ML-r2SCAN+rVV10 gives ordered Na0.5K0.5CaSb (space group P4mm, No. 99) an effective hole mass of 2.34 mₑ. ML-r2SCAN with HSE06's shift predicts that amorphous Ge57As25Se18 (remark: a learned potential made the glass; this method failed a lab check) has a predicted optical band gap (Tauc) of 0.47 eV. ML-r²SCAN predicts that the (110) surface of Sc3HfH8 (space group Pm-3m) has a specific surface energy of 1.34 J/m^2. ML-r2SCAN with HSE06 band edges predicts that Zr_Sc in ScBO3 (space group R-3c, No. 167) (remark: further charges may be stable) has a (0/+1) defect level above the top of the valence band of 5.41 eV. ML-r2SCAN+rVV10 gives Mg(0001) on NbN(110) (rock salt structure) (remark: this method failed a lab check) a work of separation of 2.37 J/m^2. ML-r²SCAN predicts that ErHO (space group F-43m, No. 216) has a low-frequency dielectric constant of 12.4. ML-r²SCAN gives the In5Mg7(103) surface (space group P4/mmm, No. 123) a specific surface energy of 0.58 J/m^2. ML-r²SCAN gives SnIrCe (space group C2/m, No. 12) a bulk elastic modulus of 96 GPa. ML-r²SCAN predicts that Sc2Al19V4Ga3 (space group Ccce) has a formation energy of -0.31 eV per atom. ML-r2SCAN+rVV10 predicts that ordered SrPbTe0.5Se1.5 (space group I4/mmm, No. 139) has an average electron effective mass of 0.168 mₑ. ML-RPBE gives the (03-32) surface of Sr2IrZn (space group P321) a S adsorption energy (RPBE) of -2.43 eV. ML-r²SCAN predicts that TlO (space group Imm2, No. 44) has a bulk elastic modulus of 55 GPa. ML-r²SCAN predicts that Mo6WTa2 (space group C2/m, No. 12) has a bulk elastic modulus of 265 GPa. ML-r2SCAN+rVV10 with HSE06 band edges gives ZrSi2(001) on a Ca2Si(001) substrate (remark: this method failed a lab check) a Schottky barrier to the conduction band of 0.48 eV. ML-r²SCAN gives the Zr3In–AlSb(001) interface an interfacial energy per unit area (γ_int) of 0.23 J/m^2. ML-r2SCAN+rVV10 gives LiTiScCl6 (space group P-31c) an average electron effective mass of 8.2 mₑ. ML-r²SCAN gives RhPt10ZnV6Zr (space group P-62m, No. 189) a shear modulus G of 98 GPa. ML-HSE06+D3 predicts that Zn3Re12TeI28 (space group P-1) has a formation energy of -0.23 eV per atom. ML-r²SCAN gives Cu8Pd (space group I4/mmm, No. 139) a plasma frequency of 7.17 eV. ML-r²SCAN gives the AlPtYb(11-21) surface (space group P-62m, No. 189) a specific surface energy of 1.24 J/m^2. an ML model of a learned potential predicts that amorphous As88Al8Ti4 oxynitride with 12% N has a mass density of 3.74 g/cm^3. ML-r²SCAN gives the CuMg2FSi2(111) surface (space group Fmmm, No. 69) a specific surface energy of 0.64 J/m^2. ML-r²SCAN predicts that NaCaSi4 (space group R3m) has a plasma frequency of 4.03 eV. ML-r2SCAN+rVV10 gives the BeCs2SbAs2(100) surface (space group C2/m, No. 12) a specific surface energy of 0.21 J/m^2.